Estimates, from a fitted model

Columns: ML-estimated dielectric constant; ML-estimated Debye temperature [K]; ML-estimated formation enthalpy per atom [eV/atom]
rubidium cadmium vanadium oxide (RbCdVO4), 8.7, 288, -2.16
Sr2YSbO6, 16.1, 484, -3.03
AgBiMoSO8, 21.0, 272, -1.48
Ba4Tb6ErV3O22, 17.1, 371, -3.42
barium scandium oxide (Ba3Sc2O6) (I4/mmm), 21.1, 362, -3.40
potassium strontium bromide (KSrBr3), 6.9, 160, -2.31
gadolinium zinc oxide (GdZnO3), 20.0, 400, -2.73
Ba2Ti(SnO4)2, 27.9, 389, -2.74
Sr2PrTaO6, 29.2, 394, -3.42
zinc iron sulfide (Zn0.32Fe0.68S), 13.3, 299, -0.68
MnSi2S6, 7.7, 271, -0.81
niobium titanium aluminum oxide (NbTiAlO6), 25.6, 705, -3.17
Ba2ZnTeO6, 16.4, 382, -2.36
strontium tantalum vanadium oxide (Sr5Ta3VO15), 29.1, 404, -3.26
Cs2CdHgI2Br4, 9.8, 123, -1.27
Si2PbCoO6 (P21/c), 10.3, 436, -2.38